Neural-network predictions for known or invented materials (not calculations):

When hexagonal Nb3TeSe3 in P63/m is calculated with ML-r2SCAN, the compressional wave velocity is 4.36 km/s.
We ran ML-r2SCAN on tetragonal Pd3GaSc4 in I4/mmm and found that its transverse sound velocity is 2.44 km/s.